Approximate values from a learned model for known or invented materials.

formula & symmetry & case & theory & remark & result \\
\hline
Al$_2$PdW & I4/mmm & - & ML-DFT (r2SCAN) & - & plasma frequency 4.27 eV \\
Ta$_2$ZnSbOs$_2$O$_{14}$ & P2$_1$/m & - & ML-hybrid DFT (HSE06) & - & estimated band gap 0.30 eV \\
Ba12P6Se2S & Fd-3m & - & ML-r²SCAN+rVV10 & - & mean electron effective mass 0.42 m_e \\
AlHfN2 & P4/mmm & - & ML-DFT (r2SCAN) & - & phonon-limited resistivity at 300 K 17.3 μΩ cm \\
Zn$_4$FeTi & F-43m & Fe interstitial migration, path: the easiest & ML-r²SCAN on a learned potential's paths & - & migration barrier 0.60 eV \\
SnAlAgS$_4$ & Imma & - & ML-DFT (r2SCAN) & - & static dielectric constant 12.1 \\
Ni$_3$RhBa$_8$ & C222 & - & ML-DFT (r2SCAN) & - & estimated band gap 0.00 eV \\
BaAu2GeSe4 & I222 & - & ML-r²SCAN and r²SCAN+rVV10 & - & electronic permittivity 7.26 \\
non-crystalline Ge$_{13}$As$_{25}$Se$_{38}$S$_{24}$ & - & - & ML-r²SCAN+D3 & a learned potential made the glass & estimated gap without tail states 1.93 eV \\
YCo3H2 & R-3m & - & ML-DFT (r2SCAN) & - & bulk modulus 132 GPa \\
non-crystalline Co$_{57}$B$_{26}$C$_{17}$ & - & - & ML-DFT (r2SCAN) & a learned potential made the glass & formation energy 0.15 eV/atom \\
non-crystalline B$_{26}$Te$_{43}$S$_{31}$ & - & - & ML-r²SCAN+rVV10 & a learned potential made the glass & density 3.96 g/cm³ \\
neodymium nitride (100) contacted by Ba$_2$Nb$_5$O$_9$(001) & - & - & ML-r²SCAN+rVV10 with HSE06 band edges & this method failed a lab check; 4f levels left out & electron barrier -0.42 eV \\
Ni$_2$In$_3$/c-BN(110) contact & - & - & ML-r²SCAN with HSE06 band edges & this method failed a lab check & electron barrier 2.40 eV \\
ZnH$_3$C$_6$N$_7$ & C2/c & - & ML-hybrid DFT (HSE06) & - & estimated band gap 5.67 eV \\
MgHf3N & Cmcm & - & ML-r²SCAN, quasi-harmonic to first order & - & mean linear thermal expansion at 300 K by r2SCAN 7.6 10⁻⁶/K \\